Estimated by a model fitted to DFT

formula & symmetry & system & functional & binding energy with pair and constituents neutral [eV] \\
\hline
wurtzite GaN & P63mc & Re on Ga's site next to Ti on Ga's site & ML-predicted HSE06 & 0.61 \\